crystal; space group; system; method; remark; result
In₆C₂SN₆; P2₁/c; -; ML-r2SCAN+rVV10; -; shear modulus 22.4 GPa
C₇H₁₂O₆ (001); C2/c; -; ML-DFT (r2SCAN); -; ionization energy 6.00 eV
CaInRhO6; P-31c; Ca and In on each other's sites, charge: 0; ML-DFT (r2SCAN); -; site-exchange energy for two neighboring atoms 0.48 eV
AgTaO₃/Na₀.₅K₀.₅NbO₃, (001) orientation, at the in-plane lattice constant of PbZr₀.₅Sn₀.₅O₃; -; -; an ML model of a dielectric-dependent hybrid + spin-orbit coupling; this method failed a lab check; conduction band offset of K₀.₅Na₀.₅NbO₃ with respect to AgTaO₃ -0.75 eV
melt-quenched amorphous zinc boron aluminum zirconium oxynitride (Zn₀.₇₄B₀.₁₉Al₀.₀₄Zr₀.₀₃O₀.₄₅₈N₀.₄₅₈); -; -; ML-r2SCAN+rVV10; a learned potential made the glass; Young's modulus 99 GPa
P4/nmm TaMoN(001) contact to C2/c Nb₂O₅(100); -; -; ML-r2SCAN+rVV10 with HSE06 band edges; this method failed a lab check; electron Schottky barrier 0.34 eV
BaPt₃Cu₂ (213̄0); P6/mmm; -; ML-DFT (r2SCAN); -; γ_surf 1.47 J/m^2
Re₃B/InGaP₂(001); -; -; ML-DFT (r2SCAN); -; interfacial energy per unit area (γ_int) 1.40 J/m^2